{"formula": "Fe2Ga4CoO10", "sg": "P21/c", "xc": "ML-r²SCAN+U and PBEsol+U", "static dielectric constant": 14.5}
{"formula": "RbYS2", "sg": "P63/mmc", "xc": "ML-r²SCAN and r²SCAN+rVV10", "static dielectric constant": 10.5}
{"formula": "Ac2Nb2O7", "sg": "I41/a", "xc": "ML-r²SCAN+U, with HSE06's ε∞", "static dielectric constant": 32.8}
{"formula": "C6H8N2O3", "sg": "I4/mmm", "xc": "ML-r2SCAN meta-GGA", "static dielectric constant": 4.06}